Wherever a method is named below, the value is a machine-learned estimate of what it would give, not a calculation or measurement. Some random noise has been added.

Within ML-estimated HSE06, the pair binding energy for neutral pair from neutral constituents (isolated defects minus complex) for Cr on Ge's site next to Se on Ge's site in zinc-blende SiGe (F-43m, an ordered alloy) comes to 1.81 eV.
ML-estimated HSE06 binding energy E_b (isolated defects minus complex) for neutral pair from neutral constituents for the selenium–nickel complex (Se_Si–Ni_i) in silicon-I: 0.5 eV.
Using ML-estimated HSE06, we find that the association energy (neutral defects, energy released on pairing) for a Mg-for-Ge substitution next to the Mn interstitial in zinc-blende Si0.5Ge0.5 (ordered alloy) is 1.72 eV.
In the case of a Se–Pt defect pair (SeGe–PtSi) in zinc-blende SiGe (F-43m, chemically ordered alloy), the association energy (neutral pair from neutral constituents, positive = bound) from ML-estimated HSE06 is 2.12 eV.
Within the ML-estimated HSE06 approximation, the binding energy of the complex (neutral defects, positive if bound) for Ca on Si's site next to interstitial Mn in zinc-blende SiGe (F-43m, an ordered alloy) takes the value 2.1 eV.
What does ML-estimated HSE06 give for the binding energy (positive if they attract) (between neutral defects) of a defect pair of a substitutional Sr dopant and a Nb interstitial in diamond-cubic germanium (Fd$\bar{3}$m)? 2.1 eV.
Property: binding energy Eb (neutral pair from neutral constituents, positive if bound); system: the Ta_{i}–Al_{Ge} pair in zincblende Si0.5Ge0.5 (atomically ordered alloy); ML-estimated HSE06 value: 2.0 eV.
The ML-estimated HSE06 total vacancy-dopant binding energy for a vacancy decorated with two Te and two Zn on adjacent substitutional sites in diamond-cubic germanium (Fd3̄m, cubic) (remark: all defects neutral) is 6.7 eV.
Checked the ML-estimated HSE06 pair binding energy (energy released on pairing) for neutral defects for a vacant Ge site adjacent to a Hf atom occupying a Ge lattice site in zinc-blende SiGe (atomically ordered alloy) and got 2.6 eV.
With ML-estimated HSE06, the binding energy (positive if they attract) (between neutral defects) for interstitial Sc next to interstitial vanadium in zinc-blende SiGe (F-43m, an ordered alloy) is about 1.13 eV.
Going by ML-estimated HSE06, the interstitial trapping energy for the complex formed when the Cu_i defect joins the Zn2V complex in diamond cubic Si (remark: all defects neutral) should be 2.51 eV.
For a vacancy whose nearest neighbours include three In in α-Ge after capturing the Al interstitial, the ML-estimated HSE06 sequential binding energy (energy with which the preformed neutral cluster holds one further neutral interstitial) is 2.60 eV.
With the ML-estimated HSE06 functional, the binding energy of the complex for neutral pair from neutral constituents (energy released on pairing) for the Pd-Al pair (Pd_Ge–Al_Ge) in diamond-cubic germanium (Fd-3m) works out to about 0.2 eV.
The ML-estimated HSE06 result for the binding energy of the added interstitial of an interstitial Hf atom trapped by a vacancy whose nearest neighbours include two Mg in diamond-cubic Ge (remark: all defects neutral) is about 2.09 eV.
